ML estimates.

ML-HSE06 predicts that CsCeZn₂Cl₈ (space group R3̄, rhombohedral) has a predicted minimum direct band gap of 4.24 eV.